- amorphous Ge28As15S57: ML-HSE06 (remark: a learned potential made the glass) estimated energy gap excluding band tails 2.62 eV
- amorphous silicon magnesium tantalum oxynitride (Mg/(Si+Mg+Ta) = 0.45, Ta/(Si+Mg+Ta) = 0.07, N/(N+O) = 0.35): ML-HSE06 (remark: a learned potential made the glass) estimated bandgap energy with band tails included 4.08 eV
- a-Ga0.07Ge0.44Se0.49: ML-r²SCAN+D3 (remark: a learned potential made the glass) estimated energy gap excluding band tails 1.49 eV
- amorphous Mg32Ga6As53S9: ML-HSE06 (remark: a learned potential made the glass) estimated energy gap excluding band tails 2.44 eV
- amorphous Si75Sc25 oxide: ML-HSE06 (remark: a learned potential made the glass) estimated bandgap energy with band tails included 5.69 eV
- a-Ge0.06As0.19Te0.21S0.54: ML-HSE06 (remark: a learned potential made the glass) estimated energy gap excluding band tails 2.10 eV
- amorphous Al60Si29Mg7Sc4 oxide: ML-HSE06 (remark: a learned potential made the glass) estimated bandgap energy with band tails included 5.48 eV
- a-Si0.43Ta0.41Sc0.16O2.125: ML-r2SCAN (remark: a learned potential made the glass) estimated bandgap energy with band tails included 3.92 eV
- a-Sr0.64Si0.31Ta0.05O1.385: ML-HSE06 (remark: a learned potential made the glass) estimated bandgap energy with band tails included 4.90 eV
- amorphous silicon aluminum scandium oxynitride (Al/(Si+Al+Sc) = 0.38, Sc/(Si+Al+Sc) = 0.12, N/(N+O) = 0.3): ML-r2SCAN (remark: a learned potential made the glass) estimated bandgap energy with band tails included 3.18 eV
- a-Si0.1As0.37Te0.53: ML-r²SCAN+D3 (remark: a learned potential made the glass) estimated energy gap excluding band tails 1.11 eV
- a-Ga0.05Ge0.55Si0.4: ML-HSE06 (remark: a learned potential made the glass) estimated energy gap excluding band tails 1.82 eV
- a-Si0.62Sr0.38O1.62: ML-HSE06 (remark: a learned potential made the glass) estimated bandgap energy with band tails included 5.38 eV
- a-Ge0.07As0.2Sb0.16Te0.24Se0.33: ML-HSE06 (remark: a learned potential made the glass) estimated energy gap excluding band tails 1.70 eV
- a-As0.17Sb0.07Se0.76: ML-r²SCAN+D3 (remark: a learned potential made the glass) estimated energy gap excluding band tails 1.43 eV
- amorphous titanium silicon oxynitride (Si/(Ti+Si) = 0.34, N/(N+O) = 0.38): ML-r2SCAN (remark: a learned potential made the glass) estimated bandgap energy with band tails included 1.92 eV
- a-Ga0.1Ge0.11Si0.28Te0.42Se0.09: ML-HSE06 (remark: a learned potential made the glass) estimated energy gap excluding band tails 1.71 eV
- a-Ge0.24Se0.25S0.51: ML-r²SCAN+D3 (remark: a learned potential made the glass) estimated energy gap excluding band tails 2.18 eV
- amorphous Ge20Se64Te16: ML-r²SCAN+D3 (remark: a learned potential made the glass) estimated energy gap excluding band tails 1.52 eV
- amorphous Se96Sr4 oxide: ML-HSE06 (remark: a learned potential made the glass) estimated bandgap energy with band tails included 4.16 eV
- amorphous Sb73Mg27 oxide: ML-HSE06 (remark: a learned potential made the glass) estimated bandgap energy with band tails included 3.64 eV
- amorphous Ge24As34S42: ML-HSE06 (remark: a learned potential made the glass) estimated energy gap excluding band tails 2.17 eV
- amorphous Sb91Sr9 oxynitride with 7% N: ML-r2SCAN (remark: a learned potential made the glass) estimated bandgap energy with band tails included 2.24 eV
- a-Si0.11As0.2Te0.6Se0.09: ML-r²SCAN+D3 (remark: a learned potential made the glass) estimated energy gap excluding band tails 1.13 eV
- amorphous Ge18Ga14Te59Se9: ML-r²SCAN+D3 (remark: a learned potential made the glass) estimated energy gap excluding band tails 1.02 eV
- amorphous Si48La45Ti7 oxide: ML-r2SCAN (remark: a learned potential made the glass) estimated bandgap energy with band tails included 3.80 eV
- amorphous As72Ti28 oxynitride with 22% N: ML-HSE06 (remark: a learned potential made the glass) estimated bandgap energy with band tails included 2.99 eV
- amorphous silicon scandium oxynitride (Sc/(Si+Sc) = 0.35, N/(N+O) = 0.18): ML-r2SCAN (remark: a learned potential made the glass) estimated bandgap energy with band tails included 3.41 eV
- a-Ge0.61Se0.39: ML-r²SCAN+D3 (remark: a learned potential made the glass) estimated energy gap excluding band tails 1.29 eV
- a-As0.09Te0.14S0.77: ML-HSE06 (remark: a learned potential made the glass) estimated energy gap excluding band tails 2.32 eV
- a-Al0.45Si0.33Sc0.22O1.665: ML-HSE06 (remark: a learned potential made the glass) estimated bandgap energy with band tails included 5.55 eV
- a-Zr0.51Ga0.49O1.755: ML-HSE06 (remark: a learned potential made the glass) estimated bandgap energy with band tails included 4.67 eV